Output of a DFT surrogate for known or invented materials (not first-principles results)

Fm-3m VH2(111) on P63/mmc InGaO3(0001)
functional: ML-r2SCAN+rVV10
remark: this method failed a lab check
work of separation per unit area: 1.06 J/m^2

tetragonal PZT 50/50 (110) [perovskite (100)]/rhombohedral molybdenum disulfide (0001) interface
functional: ML-r2SCAN+rVV10
remark: this method failed a lab check
work of separation per unit area: 0.51 J/m^2

P31c Si3N4(10-10) on Pbam Ru5Si3(010)
functional: ML-r2SCAN+rVV10
remark: this method failed a lab check
work of separation per unit area: 2.97 J/m^2

Fm-3m GeTe(111) on P42/mnm SnO2(110)
functional: ML-r2SCAN+rVV10
remark: this method failed a lab check
work of separation per unit area: 0.91 J/m^2

tetragonal magnesium fluoride (100)/double perovskite tricalcium tungstate (001) interface
functional: ML-r2SCAN+rVV10
remark: this method failed a lab check
work of separation per unit area: 1.21 J/m^2

tantalum nitride (10-10) [P-62m]/cubic zinc gallate (100) interface
functional: ML-r2SCAN+rVV10
remark: this method failed a lab check
work of separation per unit area: 3.82 J/m^2

Fm-3m Au(100) on I4/mcm Ba3SiO5(110)
functional: ML-r2SCAN+rVV10
remark: this method failed a lab check
work of separation per unit area: 0.98 J/m^2

trigonal hafnium ditelluride (0001)/tetragonal Y2BiO2(103) interface
functional: ML-r2SCAN+rVV10
remark: this method failed a lab check
work of separation per unit area: 0.61 J/m^2

cubic ScPt(110)/tetragonal Ba4As2O(001) interface
functional: ML-r2SCAN+rVV10
remark: this method failed a lab check
work of separation per unit area: 1.03 J/m^2

cubic zirconium oxysulfide (110)/cubic barium fluoride (111) interface
functional: ML-r2SCAN+rVV10
remark: this method failed a lab check
work of separation per unit area: 0.98 J/m^2

tetragonal tin(110)/hexagonal carbon(0001) interface
functional: ML-r2SCAN+rVV10
remark: this method failed a lab check
work of separation per unit area: 0.32 J/m^2

α-Al(100)/perovskite potassium tantalate (110) interface
functional: ML-r2SCAN+rVV10
remark: this method failed a lab check
work of separation per unit area: 1.12 J/m^2

cubic silver chloride (100)/tetragonal niobium arsenide (001) interface
functional: ML-r2SCAN+rVV10
remark: this method failed a lab check
work of separation per unit area: 2.58 J/m^2

I-42m Ag2BaGeS4(100) on P42/mnm GeO2(110)
functional: ML-r2SCAN+rVV10
remark: this method failed a lab check
work of separation per unit area: 0.84 J/m^2

cubic cobalt disilicide (110)/hexagonal tungsten carbide (10-10) interface
functional: ML-r2SCAN+rVV10
remark: this method failed a lab check
work of separation per unit area: 4.06 J/m^2

Pmc21 AlGaN2(100) [wurtzite (11-20)] on F-43m AlAs(111)A
functional: ML-r2SCAN+rVV10
remark: this method failed a lab check
work of separation per unit area: 1.93 J/m^2